Estimates, from a fitted model

Columns: ML-estimated elastic constant C33 [gigapascals]; ML-estimated shear modulus G [GPa]; ML-estimated Debye temperature [kelvin]
Ba₃In₂Te₆ | 55, 14, 149